Sn2Os2H3 (space group Pbam)
functional: ML-r2SCAN meta-GGA
estimated Eg: 0.0 eV

Y(10-10)–1L ZrS2 interface
functional: ML-r2SCAN+rVV10 with HSE06 band edges
remark: this method failed a lab check
n-type SBH: 0.5 eV

cubic Te (space group Fm-3m, No. 225), dilute limit of Cu doping
functional: ML-r2SCAN meta-GGA
solution energy relative to the elemental solute: 0.2 eV

tetragonal La15Ga3Co3CuRh12 (space group P4/mmm, No. 123)
functional: ML-r2SCAN meta-GGA
estimated Eg: 0.0 eV